Learned estimates of DFT results for materials that may not exist

BaGd2PdO5 in C2/c was studied in ML-DFT (r2SCAN) (remark: without LO-TO splitting), where its highest optical phonon frequency at Γ equals 674 cm^-1.

GeSiTe3 in P-1 was studied in ML-DFT (r2SCAN), where its E_form equals -0.1 eV atom⁻¹.

a film of Pt3Au on amorphous HfO2 was studied in ML-DFT (r2SCAN) (remark: a learned potential made the glass), where its unrelaxed work of adhesion equals 1.2 J/m^2.

monolayer PbI2 on a PtTe electrode was studied in ML-r2SCAN+rVV10, where its rigid work of separation equals 0.2 J/m^2.

RbAlS2 in C2/c was studied in ML-QSGW, where its predicted band gap equals 6.5 eV.

Within ML-r2SCAN+rVV10, Ag(111) on InTaO4(010) (wolframite structure) (remark: this method failed a lab check) is found to have an interfacial work of separation of 1.0 J/m^2.

Al7Si4As7 in P3m1 was studied in ML-DFT (r2SCAN), where its incompressibility equals 77 GPa.

Within ML-DFT (r2SCAN), ZrCu7Sb5 in Imm2 is found to have a plasma frequency of 3.4 eV.

K3FeTe3 in P21/c was studied in ML-DFT (r2SCAN) (remark: without LO-TO splitting), where its highest optical phonon frequency at Γ equals 228 cm^-1.

the body-centered cubic Ta (110)/monoclinic V2Se9 (110) contact was studied in ML-r2SCAN+rVV10 with HSE06 band edges (remark: this method failed a lab check), where its n-SBH equals 0.8 eV.

Within ML-r2SCAN and r2SCAN+rVV10, CsDyCdSe3 in Cmcm is found to have a low-frequency dielectric constant of 11.

Within ML-r2SCAN+rVV10, a-Ge12Sn12In6Ga5.3O64.8 (remark: a learned potential made the glass) is found to have a Young's modulus of 101 GPa.

Within ML-r2SCAN+rVV10 with HSE06 band edges, the point defect O(P) in Ba2In5P5 in Pnma (under the most favorable growth conditions for the defect) (remark: further charges may be stable) is found to have a formation energy with the Fermi level at midgap of 2.0 eV.

Within ML-DFT (r2SCAN), the (001) surface of KCaFeRu3P4 in Pmm2 is found to have a work function Φ of 1.5 eV.

Within ML-r2SCAN+rVV10, a stack of two ZrSeTe monolayers (remark: this method failed a lab check) is found to have a work of adhesion of 0.30 J/m^2.

Within ML-DFT (r2SCAN), TlPaO3 in Fd-3m is found to have an electronic dielectric constant of 5.2.

Li4CdO3 in Imm2 was studied in ML-hybrid DFT (HSE06), where its predicted band gap equals 3.5 eV.

Gd5As2O12 in C2 was studied in ML-r2SCAN+U and HSE06, where its electronic dielectric constant equals 4.0.

Within ML-DFT (r2SCAN), the (001) surface of Pd3BiS5 in P212121 is found to have a SH adsorption energy (r2SCAN) of 0.0 eV.

Within ML-DFT (r2SCAN), Ba12PtAu5 in C2/m is found to have a predicted band gap of 0.0 eV.

the interface between Zn (0001) and In2O3 (11−20) (corundum structure) was studied in ML-r2SCAN+rVV10 with HSE06 band edges, where its n-SBH equals -0.6 eV.

Within ML-r2SCAN with HSE06 band edges, the point defect S(Si) in ZnGa2SiAs4 in I-42m (remark: further charges may be stable) is found to have a (+1/0) charge transition level above the VBM of 0.8 eV.

Within ML-r2SCAN+rVV10, Ca6Cd2O (131) in C2/m is found to have a work function Φ of 3.0 eV.

Within ML-hybrid DFT (HSE06), Rb vacancy in CsRb2KV2O7 in C2/m (remark: further charges may be stable) is found to have a (0/−1) charge transition level above the VBM of 0.8 eV.